strontium cyanamide (SrCN2) [#166], lanthanum atom occupying a strontium lattice site (La_Sr), under the most favorable growth conditions for the defect / ML-r²SCAN with HSE06 band edges (remark: further charges may be stable) / defect formation energy at mid-gap: -0.37 eV
Ba2ZnP2 (barium zinc phosphide) [#36], hydrogen interstitial (H_i) / an ML model of the study of a defect (r²SCAN, against HSE06's band edges) (remark: further charges may be stable) / defect formation energy (DFE) with E_F at the center of the band gap, under defect-favoring growth conditions: 0.76 eV
RbAu(OH)4 [#38], interstitial gold (Au_i), under the most favorable growth conditions for the defect / ML-r²SCAN with HSE06 band edges (remark: further charges may be stable) / defect formation energy at mid-gap: 2.15 eV
tin(IV) carbonate (Sn(CO3)2) [#205], vanadium atom occupying a carbon lattice site, under the most favorable growth conditions for the defect / ML-r²SCAN with HSE06 band edges (remark: further charges may be stable) / defect formation energy at mid-gap: 1.33 eV
sillenite Bi12GeO20, hydrogen interstitial (H_i) / an ML model of the study of a defect (r²SCAN, against HSE06's band edges) (remark: further charges may be stable) / defect formation energy (DFE) with E_F at the center of the band gap, under defect-favoring growth conditions: 0.27 eV
Ba2NbN3 [C2/c], interstitial N, in the growth that favours it most / ML-r²SCAN with HSE06 band edges (remark: further charges may be stable) / defect formation energy at mid-gap: 1.64 eV
Ca5In2S8 (calcium indium sulfide) [#164], vacancy on the indium sublattice (V_In), under the most favorable growth conditions for the defect / ML-r²SCAN with HSE06 band edges (remark: further charges may be stable) / defect formation energy at mid-gap: 1.80 eV
BaSiP2 [#14], aluminum atom occupying a silicon lattice site (Al_Si), under the most favorable growth conditions for the defect / ML-r²SCAN with HSE06 band edges (remark: further charges may be stable) / defect formation energy at mid-gap: 0.30 eV
SrMgGe (strontium magnesium germanide) [#62], magnesium on the strontium site (Mg_Sr), under the most favorable growth conditions for the defect / ML-r²SCAN with HSE06 band edges (remark: further charges may be stable) / defect formation energy at mid-gap: 0.58 eV
Sc3AlIn28Sb32 (scandium aluminum indium antimonide) [#8], fluorine interstitial (F_i) / an ML model of the study of a defect (r²SCAN+rVV10, against HSE06's band edges) (remark: further charges may be stable) / defect formation energy (DFE) with E_F at the center of the band gap, under defect-favoring growth conditions: 0.89 eV
Sr8Zn5Ge3O19 [#71], interstitial germanium (Ge_i), under the most favorable growth conditions for the defect / ML-r²SCAN with HSE06 band edges (remark: further charges may be stable) / defect formation energy at mid-gap: 2.83 eV
Y2Te2O5(TeO3)2 [#14], vacancy on the oxygen sublattice (V_O), under the most favorable growth conditions for the defect / ML-r²SCAN with HSE06 band edges (remark: further charges may be stable) / defect formation energy at mid-gap: 1.49 eV